# Values estimated by a neural network (not simulated directly)

Within an ML model of the study of a defect (r²SCAN, against HSE06's band edges), interstitial Se in C7H10O6 (P21) (remark: further charges may be stable) is found to have a ΔE_f of the defect at midgap under optimal growth conditions for its formation of 2.56 eV.